| Formula | Symmetry | System | Method | Remark | Result |
|---|---|---|---|---|---|
| Pt(001) bonded to LiYF4(101) (scheelite type) | - | - | ML-r2SCAN+rVV10 with HSE06 band edges | - | electron barrier 5.2 eV |
| AgNi2Al3 | P4/mmm | (102) surface | ML-r²SCAN | - | work function 4.6 eV |
| Sr2ErCu3O6 | P4/mmm | - | ML-r²SCAN | 4f levels left out | predicted band gap 0.3 eV |
| zirconium | #194 | dilute-limit Ge incorporation | ML-r²SCAN | - | heat of solution from its element -1.1 eV |
| (31-1) GaMg2Pd6Pt2 surface | #12 | - | ML-r²SCAN | - | work function 4.7 eV |
| HfPt3Ti2 | #123 | - | ML-r²SCAN | - | bulk modulus 200 GPa |
| Sb2TaTi5 | #24 | - | ML-r²SCAN | - | shear modulus 59 GPa |
| Ir alloyed with Ga (T = 600 K) | - | - | ML-r²SCAN | - | free energy of segregation to grain boundaries -0.4 eV |
| (111) AuLaSb surface | #216 | - | ML-RPBE | - | adsorption energy of H by RPBE -0.2 eV |
| glassy silicon-antimony-selenium-sulfur (9 at.% Si, 15 at.% Sb, 61 at.% Se and 15 at.% S) | - | - | ML-r2SCAN+D3 | a learned potential made the glass | formation energy -0.2 eV/atom |
| C4MoZr3 | #65 | - | ML-r²SCAN | - | bulk modulus 260 GPa |
| Ti2AsS2 bilayer | - | - | ML-r2SCAN+rVV10 | this method failed a lab check | work of separation 0.37 J/m² |